Surrogate-model predictions

formula  space group  system  theory  remark  result
TiO2  P42/mnm  Mo migration by the interstitial mechanism, rutile, charge +6  ML-estimated hybrid DFT (HSE06)  -  migration barrier 1.3 eV
GaN  -  vacancy–Si complex (V_N–Si_Ga)  ML-estimated hybrid DFT (HSE06)  -  binding energy ((Si_Ga-V_N)^{+} from Si_Ga^{+} + V_N^{0}, positive means attraction) -0.27 eV
monoclinic ordered Hf0.5Zr0.5O2  Pc  N–Mg complex (N_i–Mg_Hf), alloy with ordered site occupancy  ML-predicted hybrid DFT (HSE06)  shallow levels aren't counted  acceptor ionization energy (-/0) 2.66 eV
CaF2  Fm-3m  F on Ca's site next to Se on F's site  ML-estimated hybrid DFT (HSE06)  shallow levels aren't counted  (6-/4-) CTL above the VBM 8.64 eV
orthorhombic HfO2  Pca21  Ti–K complex (Ti_Hf–K_Hf)  estimated hybrid DFT (HSE06)  -  binding energy ((K_Hf-Ti_Hf)^{4-} from K_Hf^{3-} + Ti_Hf^{-}, positive means attraction) -0.15 eV
MgO  -  F–vacancy complex (F_i–V_Mg)  estimated hybrid DFT (HSE06)  shallow levels aren't counted  acceptor ionization energy (-/0) 1 eV
hafnon (HfSiO4)  -  Sn–Al complex (Sn_Si–Al_Hf)  ML-predicted hybrid DFT (HSE06)  shallow levels aren't counted  (0/+) CTL above the VBM 0.51 eV
monoclinic ZnGaInO4  P2/m  O–vacancy complex (O_i–V_In), alloy with ordered site occupancy  estimated hybrid DFT (HSE06)  -  binding energy ((V_In-O_i)^{3-} from V_In^{3-} + O_i^{0}, positive means attraction) 0.7 eV
C  Fd-3m  Nb migration by the interstitial mechanism, diamond-cubic, charge 0  ML-estimated hybrid DFT (HSE06)  -  migration barrier 2.91 eV
GaAs  -  Si–Mn complex (Si_As–Mn_Ga)  ML-estimated hybrid DFT (HSE06)  -  binding energy (n-type limit, EF = Ec, positive means attraction) -0.44 eV
4H-SiC  -  F in an interstitial position neighboring a vanadium dopant on a C site  ML-predicted hybrid DFT (HSE06)  -  binding energy ((vanadium_C-F_i)^{0} from vanadium_C^{+} + F_i^{-}, positive means attraction) 1.47 eV
ZnSe  -  Na–H complex (Na_i–H_i)  surrogate hybrid DFT (HSE06)  shallow levels aren't counted  (0/2+) CTL above the VBM 1.2 eV
quartz (SiO2)  P3221  F–Zn complex (F_i–Zn_Si)  ML-hybrid DFT (HSE06)  -  binding energy ((Zn_Si-F_i)^{2-} from Zn_Si^{-} + F_i^{-}, positive means attraction) 0.13 eV
h-BN  -  Ta–Si complex (Ta_B–Si_B)  ML-hybrid DFT (HSE06)  shallow levels aren't counted  (2+/3+) CTL above the VBM 1.24 eV
AlAs  -  Ni–Zr complex (Ni_i–Zr_Al)  ML-predicted hybrid DFT (HSE06)  shallow levels aren't counted  (-/0) CTL below the CBM 0.11 eV
trigonal GeO2  P3121  Nb interstitial migration, α-quartz, charge state +3  ML-DFT (r2SCAN)  -  migration barrier 1.17 eV
2H-MoS2  P63/mmc  Si on Mo's site next to interstitial F  ML-predicted hybrid DFT (HSE06)  -  binding energy ((Si_Mo-F_i)^{-} from Si_Mo^{0} + F_i^{-}, positive means attraction) 0.44 eV
SnO2  P42/mnm  C migration by the interstitial mechanism, rutile, charge -2  ML-estimated hybrid DFT (HSE06)  -  migration barrier 1.6 eV
alpha-Al2O3  R-3c  Al on O's site next to Cd on Al's site  ML-predicted hybrid DFT (HSE06)  shallow levels aren't counted  (2+/4+) CTL above the VBM 2.76 eV
bixbyite In2O3  -  Li–Sr complex (Li_i–Sr_In)  ML-predicted hybrid DFT (HSE06)  -  binding energy (neutral pair from neutral constituents, positive means attraction) 2.51 eV
beta-Ga2O3  C2/m  vacancy–Se complex (V_Ga–Se_O)  estimated hybrid DFT (HSE06)  -  binding energy ((Se_O-V_Ga)^{4+} from Se_O^{3+} + V_Ga^{+}, positive means attraction) 6.9 eV
monoclinic ZrO2  P21/c  Fe–Hf complex (Fe_i–Hf_Zr)  estimated hybrid DFT (HSE06)  shallow levels aren't counted  (2-/-) CTL below the CBM 0.12 eV
cubic Y2O3  -  vacancy–Sc complex (V_O–Sc_Y)  ML-hybrid DFT (HSE06)  -  binding energy ((Sc_Y-V_O)^{2+} from Sc_Y^{0} + V_O^{2+}, positive means attraction) 0.48 eV
zinc-blende ZnS  -  Zr–Sb complex (Zr_Zn–Sb_Zn)  surrogate hybrid DFT (HSE06)  -  binding energy ((Sb_Zn-Zr_Zn)^{0} from Sb_Zn^{0} + Zr_Zn^{0}, positive means attraction) 0.64 eV
tetragonal TiSrO3  I4/mcm  vacancy-mediated F diffusion on the O sublattice, tetragonal, charge state +3  estimated hybrid DFT (HSE06)  -  migration barrier 0.68 eV
ZnTe  -  vacancy-mediated Zr diffusion on the Zn sublattice, charge state -2  surrogate hybrid DFT (HSE06)  -  migration barrier 1.55 eV
cubic Sc2O3  -  vacancy–S complex (V_O–S_O)  surrogate hybrid DFT (HSE06)  -  binding energy ((S_O-V_O)^{+} from S_O^{0} + V_O^{+}, positive means attraction) 0.47 eV
tetragonal ZrSiO4  I41/amd  Zn–P complex (Zn_Si–P_Zr)  ML-estimated hybrid DFT (HSE06)  -  binding energy (neutral pair from neutral constituents, positive means attraction) 4.99 eV
β-Si3N4  P63/m  Mg–C complex (Mg_Si–C_N)  ML-predicted hybrid DFT (HSE06)  -  binding energy ((C_N-Mg_Si)^{0} from C_N^{+} + Mg_Si^{-}, positive means attraction) 1.28 eV
2H-WSe2  -  Fe–Al complex (Fe_i–Al_W)  estimated hybrid DFT (HSE06)  -  binding energy ((Al_W-Fe_i)^{+} from Al_W^{-} + Fe_i^{2+}, positive means attraction) 1.38 eV
Ge  -  H–Au complex (H_i–Au_Ge)  surrogate hybrid DFT (HSE06)  shallow levels aren't counted  acceptor ionization energy (-/0) 0.36 eV
AlN  -  Ti–Mn complex (Ti_Al–Mn_Al)  surrogate hybrid DFT (HSE06)  shallow levels aren't counted  (+/2+) CTL above the VBM 0.74 eV